interface of InSb with GaP, strained to Al0.5625Ga0.4375As (001) by ML-HSE06 with spin–orbit coupling (remark: this method failed a lab check) → valence band offset of InSb with respect to GaP 1.62 eV
orthorhombic O2 Sm1 (Pnma) by ML-DFT-r2SCAN → mh 1.77 mₑ
amorphous In51Hf24Al13Sn12 oxide by ML-r2SCAN+rVV10 (remark: a learned potential made the glass) → ΔE_form -2.45 eV atom⁻¹
Na2ZnSiTe4 (I-42m) by ML-r2SCAN and r2SCAN+rVV10 → optical permittivity ε_opt 7.49
tetragonal ordered Ga0.8Al0.2 (I4/m) by ML-DFT-r2SCAN → shear modulus G 10.4 GPa
orthorhombic Cu1 Ru1 Zr4 (Cmmm) by ML-DFT-r2SCAN → shear modulus G 56 GPa
CsLiCuO2 (Ima2) by ML-r2SCAN+U → incompressibility 47.1 GPa
cubic In1 P1 (F-43m), P_i by an ML model of the study of a defect (r2SCAN, against HSE06's band edges) (remark: further charges may be stable) → energy of formation of the defect with the Fermi energy at the gap centre, in the growth limit that favours it 2.90 eV
triclinic As3 Ga1 Hf2 Ni2 (P-1) by ML-DFT-r2SCAN (remark: without LO-TO splitting) → highest phonon wavenumber at q = 0 (without LO–TO splitting) 276 cm^-1
beta-CoSO4, (011) facet, from the bulk band edges by ML-r2SCAN+U → ionisation energy 8.37 eV
trigonal Ba1 Bi2 Mg2 (P-3m1), O_Mg by ML-r2SCAN+rVV10 with HSE06 band edges (remark: further charges may be stable) → (+/0) defect level above the top of the valence band 0.05 eV
SrSiSeO6 (P312) by ML-DFT-HSE06 → optical permittivity ε_opt 3.11